Approximate values from a learned model for known or invented materials.

When Ta₅WAg₄ in P4/mmm, no. 123 is calculated with ML-DFT (r2SCAN), the avg. Im ε_inter for λ from 800 to 2500 nm is 44.

We ran ML-DFT (r2SCAN) on Ti₃TeC in Cmcm, no. 63 and found that its avg. Im ε_inter for λ from 800 to 2500 nm is 39.

When Pd4Ag3Sn in I4/mmm is calculated with ML-DFT (r2SCAN), the avg. Im ε_inter for λ from 800 to 2500 nm is 28.

We ran ML-DFT (r2SCAN) on Ta6SnP in Pm-3 and found that its avg. Im ε_inter for λ from 800 to 2500 nm is 39.

When ScGeGa5 in P4/mmm is calculated with ML-DFT (r2SCAN), the avg. Im ε_inter for λ from 800 to 2500 nm is 69.

We ran ML-DFT (r2SCAN) on ZrNiFeIn in F-43m, no. 216 and found that its avg. Im ε_inter for λ from 800 to 2500 nm is 34.

When CaAg₃Zn₈ in P3m1, no. 156 is calculated with ML-DFT (r2SCAN), the avg. Im ε_inter for λ from 800 to 2500 nm is 60.

When Sc₈TiIn₃CuMo₂ in Immm, no. 71 is calculated with ML-DFT (r2SCAN), the avg. Im ε_inter for λ from 800 to 2500 nm is 37.